Estimates for ideal, clean interfaces

Calculations on the rhombohedral LaCuO3 (01-12)/hexagonal Pt2Si3 (10-10) interface with ML-r2SCAN+rVV10 yield a work of separation of 4.36 J/m2.
Calculations on R-3 CaSnO3(10-14) on Pnma NdScO3(100) with ML-r2SCAN+rVV10 yield a work of separation of 2.25 J/m2.
Calculations on P6/mmm YCu5(11-21) on P6/mmm HfB2(0001) with ML-r2SCAN+rVV10 yield a work of separation of 4.14 J/m2.
With ML-r2SCAN+rVV10, we obtain for Im-3m W(110) on I4/mmm Na2HgO2(110) (remark: this method failed a lab check: work of separation) a work of separation of 2.82 J/m2.
Calculations on the fcc Cu (100)/1T-PdTe2 (0001) interface with ML-r2SCAN+rVV10 yield a work of separation of 1.76 J/m2.
With ML-r2SCAN+rVV10, we obtain for the orthorhombic NiGe (101)/rhombohedral CsICl2 (01-12) interface (remark: this method failed a lab check: work of separation) a work of separation of 0.89 J/m2.
With ML-r2SCAN+rVV10, we obtain for the hexagonal Ti2AlC (0001)/TaN (10-11) [P-62m] interface a work of separation of 4.31 J/m2.
Calculations on the orthorhombic KO (110)/antifluorite Na2O (110) interface with ML-r2SCAN+rVV10 yield a work of separation of 0.55 J/m2.
With ML-r2SCAN+rVV10, we obtain for Pmmn Cu3Sn(100) on P63/mmc Ta3AlC2(0001) a work of separation of 3.62 J/m2.
With ML-r2SCAN+rVV10, we obtain for the cubic BeS (110)/cubic Xe (111) interface a work of separation of 0.13 J/m2.
Calculations on the Chevrel-phase Mo3Te4 (10-11)/cubic ZrC (100) interface with ML-r2SCAN+rVV10 yield a work of separation of 0.78 J/m2.
Calculations on Im-3m Mo(100) on Fm-3m CaSe(100) with ML-r2SCAN+rVV10 (remark: this method failed a lab check: work of separation) yield a work of separation of 1.33 J/m2.